{"formula": "amorphous Ta47Al46La7 oxide", "xc": "ML-r2SCAN+rVV10", "remark": "a learned potential made the glass", "tensile modulus [GPa]": 107}
{"formula": "amorphous Si56B27Ni17 oxide", "xc": "ML-r2SCAN+rVV10", "remark": "a learned potential made the glass", "tensile modulus [GPa]": 51.8}